Estimated by a model fitted to DFT

## Cu3Al(001)/Cu(110)
ML-r²SCAN+rVV10 results
work of separation W_sep: 3.23 J/m²

## Fe2P-type Pd2Si(0001) with a Pd(001) overlayer
ML-r²SCAN+rVV10 results
remark: this method has passed no lab check, and failed one on pairs that react
work of separation W_sep: 3.38 J/m²

## CdAs2(100)/Te2O5(10-1)
ML-r²SCAN+rVV10 results
work of separation W_sep: 1.27 J/m²

## RuAl(110) on Co-ended CoSi(111) (FeSi structure)
ML-r²SCAN+rVV10 results
remark: this method has passed no lab check, and failed one on pairs that react
work of separation W_sep: 3.78 J/m²

## MoP2(111)/Ga(111)
ML-r²SCAN+rVV10 results
work of separation W_sep: 1.8 J/m²

## Im-3m Li(110) on Fm-3m NiSi2(111)
ML-r²SCAN+rVV10 results
work of separation W_sep: 2.23 J/m²

## OsSb2(010)/BAs(111)B
ML-r²SCAN+rVV10 results
work of separation W_sep: 2.2 J/m²

## Ba2Nb5O9(001)/Ti3Al(0001)
ML-r²SCAN+rVV10 results
work of separation W_sep: 2.27 J/m²